Estimated by a model fitted to DFT

α-quartz SiO2 (P3221, no. 154), complex formed by a N interstitial and the Si self-interstitial (N_i–Si_i) by ML-predicted HSE06 (remark: shallow levels aren't counted) => (+/-) thermodynamic transition level above the valence band edge 6.19 eV
wurtzite AlN (P63mc, no. 186), complex formed by N-site I and Al-site Y (I_N–Y_Al) by surrogate HSE06 (remark: shallow levels aren't counted) => (+/0) thermodynamic transition level above the valence band edge 4.38 eV
wurtzite GaN (P63mc, no. 186), complex formed by Ga-site Ca and the N self-interstitial (Ca_Ga–N_i) by ML-predicted HSE06 (remark: shallow levels aren't counted) => (2+/+) thermodynamic transition level above the valence band edge 0.87 eV
HfO2 (Pca21, no. 29), complex formed by Hf-site Na and the O self-interstitial (Na_Hf–O_i) by ML-HSE06 (remark: shallow levels aren't counted) => (-/3-) thermodynamic transition level above the valence band edge 1.94 eV